Properties predicted by machine learning for possibly hypothetical materials

When As8 Co9 In2 Mn3(311) surface (Pmma) is calculated with an ML model of the study of adsorption in HSE06 (starting from r2SCAN's structures), the HSE06 adsorption energy of CO is -1.91 eV.

When Mn1 O4 Sc2 (Fd-3m) is calculated with ML-PBEsol+U, the static k value is 15.5.

When glassy Sb4As5Se53Te38 is calculated with ML-r2SCAN+rVV10 (remark: a learned potential made the glass), the per-atom formation energy is 0.07 eV atom⁻¹.

We ran ML-r2SCAN+rVV10 on Al1 H8 N4 Rb1(001) surface (P4/n) and found that its surface energy per unit area is 0.20 J m⁻².

When monolayer SnS2 on Ru(0001) is calculated with ML-r2SCAN+rVV10, the unrelaxed separation energy per unit area is 6.29 J m⁻².

We ran ML-DFT (r2SCAN) on Y2Sc4AlSn2Ru (P4/nmm) and found that its bulk modulus K is 77 GPa.

When P63/mmc Ti3SiC2(0001) on Pnma Zr3N4(101) is calculated with ML-r2SCAN+rVV10 with HSE06 band edges (remark: this method failed a lab check), the n-type SBH is 0.06 eV.

When Ga1 Hf5 Y4 (P-3) is calculated with ML-DFT (r2SCAN), the bulk modulus K is 69 GPa.